Estimates from a network trained on simulations for materials that may not exist (not calculations).

According to ML-r2SCAN+rVV10, La$_8$Ba$_3$O (#166) has an interband part of Im ε(ω) at a photon energy of 3 eV of 6.1.

At the ML-r2SCAN meta-GGA level, FeVW6Se16 (Amm2) shows an interband part of Im ε(ω) at a photon energy of 3 eV of 11.

According to ML-r2SCAN meta-GGA, SrSc$_4$Mg$_5$ (#12) has an interband part of Im ε(ω) at a photon energy of 3 eV of 7.6.

At the ML-r2SCAN meta-GGA level, Ga$_2$Cu$_4$AlGe$_3$ (#6) shows an interband part of Im ε(ω) at a photon energy of 3 eV of 15.

According to ML-r2SCAN meta-GGA, ZrCu$_2$Au (#63) has an interband part of Im ε(ω) at a photon energy of 3 eV of 14.

At the ML-r2SCAN meta-GGA level, CaZrNi10 (Pmmm) shows an interband part of Im ε(ω) at a photon energy of 3 eV of 12.

At the ML-r2SCAN meta-GGA level, YScSi2Sn2Pt2Au4 (Cm) shows an interband part of Im ε(ω) at a photon energy of 3 eV of 16.

According to ML-r2SCAN meta-GGA, ThZnGa$_5$P$_7$Au (#10) has an interband part of Im ε(ω) at a photon energy of 3 eV of 15.

At the ML-r2SCAN meta-GGA level, ZnAl$_7$ (#225) shows an interband part of Im ε(ω) at a photon energy of 3 eV of 7.7.

At the ML-r2SCAN meta-GGA level, NaMg2Hf2Ta (P-6m2) shows an interband part of Im ε(ω) at a photon energy of 3 eV of 11.

According to ML-r2SCAN meta-GGA, SmMn$_4$Al$_8$ (#139) has an interband part of Im ε(ω) at a photon energy of 3 eV of 16.

At the ML-r2SCAN meta-GGA level, ordered Ba$_{0.5}$Ca$_{0.5}$Fe$_2$ (#216) shows an interband part of Im ε(ω) at a photon energy of 3 eV of 10.

At the ML-r2SCAN meta-GGA level, Ti$_3$Fe$_2$ (#123) shows an interband part of Im ε(ω) at a photon energy of 3 eV of 28.

According to ML-r2SCAN meta-GGA, LaY$_2$Pt$_2$AgIn$_3$ (#38) has an interband part of Im ε(ω) at a photon energy of 3 eV of 14.

At the ML-r2SCAN+rVV10 level, Y2Be12AlCrSi (Pmm2) shows an interband part of Im ε(ω) at a photon energy of 3 eV of 15.

At the ML-r2SCAN meta-GGA level, SrSc$_2$Ga$_2$Al$_2$ (#166) shows an interband part of Im ε(ω) at a photon energy of 3 eV of 14.

According to ML-r2SCAN meta-GGA, Ca3Ir7Mg2 (R-3m) has an interband part of Im ε(ω) at a photon energy of 3 eV of 10.

According to ML-r2SCAN meta-GGA, Ti$_4$InGeN$_2$ (#187) has an interband part of Im ε(ω) at a photon energy of 3 eV of 13.

At the ML-r2SCAN meta-GGA level, La4ZnSi9Pd2Pt4 (Fmm2) shows an interband part of Im ε(ω) at a photon energy of 3 eV of 12.

At the ML-r2SCAN meta-GGA level, ScCoRuP$_2$ (#119) shows an interband part of Im ε(ω) at a photon energy of 3 eV of 12.

At the ML-r2SCAN meta-GGA level, GeSc$_3$Sb$_4$ (#146) shows an interband part of Im ε(ω) at a photon energy of 3 eV of 17.

At the ML-r2SCAN meta-GGA level, YMg$_3$AgAu (#29) shows an interband part of Im ε(ω) at a photon energy of 3 eV of 6.9.

According to ML-r2SCAN meta-GGA, La$_2$In$_5$Ni$_2$Sn$_5$Ru$_2$ (#148) has an interband part of Im ε(ω) at a photon energy of 3 eV of 18.

At the ML-r2SCAN meta-GGA level, AgZn$_6$Si$_2$ (#71) shows an interband part of Im ε(ω) at a photon energy of 3 eV of 19.